| crystal | space group | functional | K/μ |
|---|---|---|---|
| tetragonal BaAg$_2$Pd$_2$ | No. 139 | ML-DFT (r2SCAN) | 3.29 |
| LaNbO4 | Pbam | ML-DFT (r2SCAN) | 2.44 |
| orthorhombic CdTiN$_2$ | No. 33 | ML-DFT (r2SCAN) | 2.96 |
| orthorhombic KVO$_2$(OH)$_2$ | No. 43 | ML-DFT (r2SCAN) | 2.17 |
| Sm2MoMn3Ge4 | C222 | ML-DFT (r2SCAN) | 1.52 |
| tetragonal La$_2$Au$_4$InNi$_3$ | No. 115 | ML-DFT (r2SCAN) | 5.00 |
| orthorhombic Mg$_8$RhAl$_2$ | No. 71 | ML-DFT (r2SCAN) | 1.80 |
| La8Si3Sn2Ge | C2 | ML-r2SCAN+rVV10 | 1.93 |
| orthorhombic Nb$_5$MoGe$_6$ | No. 71 | ML-DFT (r2SCAN) | 1.88 |
| monoclinic MgSc$_6$O$_{16}$ | No. 10 | ML-r2SCAN+U | 2.20 |
| rhombohedral Ca$_{12}$In$_3$Ga$_6$Ge$_8$Te$_4$ | No. 166 | ML-DFT (r2SCAN) | 1.44 |
| tetragonal HfMg$_8$Zn$_4$ | No. 139 | ML-DFT (r2SCAN) | 1.40 |
| hexagonal Ce$_3$TcAl$_3$Sn$_2$ | No. 189 | ML-DFT (r2SCAN) | 1.59 |
| monoclinic TiAgAu$_2$P$_5$ | No. 12 | ML-r2SCAN+rVV10 | 2.63 |
| tetragonal HfRu$_4$Rh$_5$ | No. 123 | ML-DFT (r2SCAN) | 1.75 |
| tetragonal Zr$_2$V$_4$In$_3$Sb$_3$ | No. 139 | ML-DFT (r2SCAN) | 1.68 |